Estimates for ideal, clean interfaces

P63/mmc Ti(10-11)/P21/c Ba2TiO4(010) junction
functional: ML-r²SCAN+rVV10
remark: this method failed a lab check: work of separation
work of separation: 1.1 J/m²

Pm-3m Ni3Ge(100)/I4/mcm CuAl2(110) junction
functional: ML-r²SCAN+rVV10
work of separation: 4.9 J/m²

rock salt-structured KCl(001) covered by Cd(0001)
functional: ML-r²SCAN+rVV10
remark: this method failed a lab check: a work of adhesion's change between two substrates
work of separation: 0.3 J/m²

Pm-3m SrTiO3(110)/P-3m1 La2O2S(01-11) junction
functional: ML-r²SCAN+rVV10
work of separation: 0.8 J/m²

Pm-3m LaSn3(111)/Pnma PdSi(011) junction
functional: ML-r²SCAN+rVV10
work of separation: 1.8 J/m²

P63/mmc MnBi(10-10)/Fm-3m LaH2(111) junction
functional: ML-r²SCAN+rVV10
work of separation: 1.3 J/m²

P6/mmm HfB2(11-20) on Pm-3m RuAl(100)
functional: ML-r²SCAN+rVV10
work of separation: 6.3 J/m²

Pm-3m YbPd(111)/P-3m1 BaMg2Sb2(0001) junction
functional: ML-r²SCAN+rVV10
remark: this method failed a lab check: work of separation
work of separation: 2.2 J/m²

P3121 Se(10-10)/P21/c HfO2(10-1) junction
functional: ML-r²SCAN+rVV10
work of separation: 0.5 J/m²

Imma NiFe2O4(100) [spinel (110)]/F-43m CuI(100) junction
functional: ML-r²SCAN+rVV10
work of separation: 0.7 J/m²

Pca21 HfO2(110)/P21/m HfS3(001) junction
functional: ML-r²SCAN+rVV10
work of separation: 0.7 J/m²

Fm-3m NdSe(100) on P212121 As2O5(100)
functional: ML-r²SCAN+rVV10
remark: this method failed a lab check: work of separation
work of separation: 2.9 J/m²

R-3m NaInSe2(11-20)/Fm-3m RbBr(100) junction
functional: ML-r²SCAN+rVV10
work of separation: 0.3 J/m²

SiO2(110) (rutile type) covered by Zn(0001)
functional: ML-r²SCAN+rVV10
remark: this method failed a lab check: a work of adhesion's change between two substrates
work of separation: 0.5 J/m²

Pm-3n Nb3Au(110)/Fd-3m ZrMo2(110) junction
functional: ML-r²SCAN+rVV10
work of separation: 5.6 J/m²

I4/m Zr5Te4(100)/Fm-3m PaN(100) junction
functional: ML-r²SCAN+rVV10
work of separation: 0.9 J/m²

Pm-3m NdCd(100) on Fm-3m ThN(100)
functional: ML-r²SCAN+rVV10
work of separation: 2.7 J/m²

I-42d CuGaS2(101) on I-42d CuAlSe2(110)
functional: ML-r²SCAN+rVV10
work of separation: 0.5 J/m²

P6/mmm MgB2(10-11)/R-3m B(10-11) junction
functional: ML-r²SCAN+rVV10
remark: this method failed a lab check: work of separation
work of separation: 3.1 J/m²

Pm-3m TiRu(110)/P63/mmc Ti2AlN(10-10) junction
functional: ML-r²SCAN+rVV10
work of separation: 2.8 J/m²

I4/m Nb5Se4(100)/P-3m1 La2O3(0001) junction
functional: ML-r²SCAN+rVV10
remark: this method failed a lab check: work of separation
work of separation: 0.8 J/m²

TiO2(110) (rutile type) covered by CuAu(101)
functional: ML-r²SCAN+rVV10
remark: this method failed a lab check: a work of adhesion's change between two substrates
work of separation: 1 J/m²

R-3c Al2O3(01-12) on Cmcm TlI(010)
functional: ML-r²SCAN+rVV10
work of separation: 0.5 J/m²

I4/mcm Mo5Si3(100)/C2/m Sc2Si2O7(010) junction
functional: ML-r²SCAN+rVV10
remark: this method failed a lab check: work of separation
work of separation: 1.9 J/m²